Machine-learning estimates, not calculations

{"formula": "Al(100) covered by Zr5Al3C(10-10)", "xc": "ML-predicted r2SCAN+rVV10", "work of separation [J/m²]": 3.2}
{"formula": "RbLaS2(10-11) covered by MgSe(100)", "xc": "ML-predicted r2SCAN+rVV10", "work of separation [J/m²]": 0.3}
{"formula": "Mo2B(001) covered by YZn(100)", "xc": "ML-predicted r2SCAN+rVV10", "work of separation [J/m²]": 3.6}
{"formula": "LaSn3(100) covered by Ru7B3(10-10)", "xc": "ML-predicted r2SCAN+rVV10", "work of separation [J/m²]": 3.1}
{"formula": "Nb2B3(010) covered by Ni2B(101)", "xc": "ML-predicted r2SCAN+rVV10", "work of separation [J/m²]": 4.9}
{"formula": "cubic GeTe(100) covered by Mo3Ge(100)", "xc": "ML-predicted r2SCAN+rVV10", "remark": "this method failed a lab check: work of separation", "work of separation [J/m²]": 2.8}
{"formula": "P4/mmm CuAu(110) on F-43m InSb(110)", "xc": "ML-predicted r2SCAN+rVV10", "remark": "this method failed a lab check: work of separation", "work of separation [J/m²]": 1.3}
{"formula": "Au(111) on C(110) (diamond structure)", "xc": "ML-predicted r2SCAN+rVV10", "remark": "this method failed its lab check", "work of separation [J/m²]": 2}
{"formula": "CoAl(110) coating on Sr-ended SrHfO3(010) (orthorhombic perovskite structure)", "xc": "ML-predicted r2SCAN+rVV10", "remark": "this method failed a lab check: a work of adhesion's change between two substrates", "work of separation [J/m²]": 1}
{"formula": "CuRhO2(01-12) covered by TaB(001)", "xc": "ML-predicted r2SCAN+rVV10", "remark": "this method failed a lab check: work of separation", "work of separation [J/m²]": 3.6}
{"formula": "P63/mmc Os(0001) on Fm-3m LaH2(111)", "xc": "ML-predicted r2SCAN+rVV10", "work of separation [J/m²]": 2.9}
{"formula": "BaAg5(11-21) covered by monoclinic MoO2(10-1)", "xc": "ML-predicted r2SCAN+rVV10", "work of separation [J/m²]": 1.2}
{"formula": "HfRu(110) covered by Ta4AlC3(0001)", "xc": "ML-predicted r2SCAN+rVV10", "work of separation [J/m²]": 4.6}
{"formula": "InTaO4(010) covered by Fe2B(001)", "xc": "ML-predicted r2SCAN+rVV10", "remark": "this method failed a lab check: work of separation", "work of separation [J/m²]": 1.8}
{"formula": "CuInO2(11-20) covered by NiB(110)", "xc": "ML-predicted r2SCAN+rVV10", "remark": "this method failed a lab check: work of separation", "work of separation [J/m²]": 1.8}
{"formula": "RuO2(110) covered by MgB2(10-11)", "xc": "ML-predicted r2SCAN+rVV10", "work of separation [J/m²]": 3.1}
{"formula": "MoP(0001) covered by MoP2(021)", "xc": "ML-predicted r2SCAN+rVV10", "work of separation [J/m²]": 4.1}
{"formula": "tetragonal ZrO2(101) covered by MgF2(100)", "xc": "ML-predicted r2SCAN+rVV10", "work of separation [J/m²]": 1.1}
{"formula": "CuScS2(11-20) covered by KCl(100)", "xc": "ML-predicted r2SCAN+rVV10", "work of separation [J/m²]": 0.6}
{"formula": "Ba4Ta2O9(10-10) covered by Ga(111)", "xc": "ML-predicted r2SCAN+rVV10", "remark": "this method failed a lab check: work of separation", "work of separation [J/m²]": 0.7}
{"formula": "Pm-3m YPt3(110) on Pnnm FeSe2(010)", "xc": "ML-predicted r2SCAN+rVV10", "remark": "this method failed a lab check: work of separation", "work of separation [J/m²]": 2.3}
{"formula": "Ta2B(211) covered by TmAu(100)", "xc": "ML-predicted r2SCAN+rVV10", "work of separation [J/m²]": 3.3}
{"formula": "CuInSe2(110) covered by MgAu(110)", "xc": "ML-predicted r2SCAN+rVV10", "remark": "this method failed a lab check: work of separation", "work of separation [J/m²]": 1}
{"formula": "Cd(0001) coating on SrO(001) (rock salt structure)", "xc": "ML-predicted r2SCAN+rVV10", "remark": "this method failed a lab check: a work of adhesion's change between two substrates", "work of separation [J/m²]": 0.7}